Values estimated by a neural network for materials that may not exist (not first-principles results):

a-Al$_{0.58}$Hf$_{0.42}$O$_x$N$_y$ (N/(N+O) = 0.49) / ML-r²SCAN+rVV10 (remark: a learned potential made the glass) / formation energy -2.4 eV per atom
a-Al$_{26}$S$_{49}$Si$_{25}$ / ML-r²SCAN+rVV10 (remark: a learned potential made the glass) / formation energy -0.8 eV per atom
a-Ge$_{0.35}$Ta$_{0.35}$Hf$_{0.2}$Si$_{0.1}$O$_{2.175}$ / ML-r²SCAN+rVV10 (remark: a learned potential made the glass) / formation energy -2.7 eV per atom
a-Al$_{0.56}$W$_{0.27}$Sr$_{0.17}$O$_{1.82}$ / ML-r²SCAN+rVV10 (remark: a learned potential made the glass) / formation energy -2.9 eV per atom
amorphous Ti$_{24}$W$_{24}$Zr$_{52}$ alloy / ML-r2SCAN (remark: a learned potential made the glass) / formation energy 0.2 eV per atom
amorphous Co$_{28}$Fe$_{54}$P$_{18}$ alloy / ML-r2SCAN (remark: a learned potential made the glass) / formation energy -0.1 eV per atom
amorphous Mo$_{81}$Nb$_6$Ti$_{13}$ alloy / ML-r2SCAN (remark: a learned potential made the glass) / formation energy 0.2 eV per atom
amorphous Si89Ca11 oxynitride with 18% N / ML-r²SCAN+rVV10 (remark: a learned potential made the glass) / formation energy -2.6 eV per atom
a-Ge$_{11}$Se$_{29}$Sn$_{60}$ / ML-r²SCAN+rVV10 (remark: a learned potential made the glass) / formation energy -0.1 eV per atom
a-H$_7$Mo$_{93}$ (mass density 3.365 g cm⁻³) / ML-r²SCAN+rVV10 (remark: a learned potential made the glass) / formation energy 0.5 eV per atom
a-Bi$_{0.76}$Ge$_{0.24}$O$_{1.62}$ / ML-r²SCAN+rVV10 (remark: a learned potential made the glass) / formation energy -1.4 eV per atom
a-Sn$_{0.7}$Hf$_{0.2}$In$_{0.1}$O$_{1.95}$ / ML-r²SCAN+rVV10 (remark: a learned potential made the glass) / formation energy -2.1 eV per atom
a-Ge$_{37}$Se$_{56}$Si$_7$ / ML-r²SCAN+rVV10 (remark: a learned potential made the glass) / formation energy -0.2 eV per atom
amorphous Sn77Ga23 oxide / ML-r²SCAN+rVV10 (remark: a learned potential made the glass) / formation energy -1.8 eV per atom
amorphous Ge61N39 at 2.382 g/cm³ / ML-r²SCAN+rVV10 (remark: a learned potential made the glass) / formation energy 0.0 eV per atom
a-Sn$_{0.87}$La$_{0.13}$O$_{1.935}$ / ML-r²SCAN+rVV10 (remark: a learned potential made the glass) / formation energy -2.0 eV per atom